Machine-learning estimates, not calculations

estimated HSE06 gives a pair made of a vanadium interstitial defect and a Fe interstitial defect in α-Al2O3 (R-3c) (remark: shallow levels aren't counted) a (+5/+4) CTL above the VBM of 1.57 eV.
ML-estimated HSE06 gives N on the O site beside Mn replacing a Zr atom in monoclinic ZrO2 (remark: shallow levels aren't counted) a thermodynamic charge transition level (+6/+4) from the valence band of 0.4 eV.
ML-estimated HSE06 gives a manganese interstitial beside a silver atom occupying a silicon site in diamond cubic Si (Fd-3m) a fixed-charge binding energy (q = 0) of 1.86 eV.
estimated HSE06 gives Sr substituting for Hf in the first coordination shell of Al occupying one Hf site in polar orthorhombic HfO2 (remark: shallow levels aren't counted) a CBM-referenced depth of ε(0/-1) of 5.11 eV.